Estimates from a network trained on simulations for real and hypothetical materials (not simulated directly).

With ML-r2SCAN+rVV10, we obtain for Ca4SnO5 (C2/m) a gap slope with pressure of -44 meV/GPa.
Calculations on Sc8Au2H3Ru3 (P-3m1, trigonal) with ML-r2SCAN yield a permittivity at 633 nm (ε1) of 1.2.
With ML-r2SCAN+rVV10, we obtain for wurtzite-stannite Cu2ZnSiS4(010)/tetragonal AlGaAs2(112) [zincblende (110)] an interface dipole of -0.07 eV.
Calculations on SnCo3Be3Mn (R-3m, rhombohedral) with ML-r2SCAN yield a states at Fermi level of 0.401 per eV per atom.